Rough figures, taken from calculations and perturbed at random

Task: estimate the approximate HSE06 result for a complex of a Zn atom occupying an Al lattice site and a Ga atom occupying an Al lattice site in α-Al2O3.
Answer: binding energy (neutral pair from neutral constituents, energy released on pairing) 0.45 eV

Task: estimate the approximate HSE06 result for a complex of a Ta atom occupying a Hf lattice site and a La atom occupying a Hf lattice site in m-HfO2.
Answer: binding energy ((La(Hf)–Ta(Hf))[0] from La(Hf)[-1] + Ta(Hf)[+1], energy released on pairing) 0.62 eV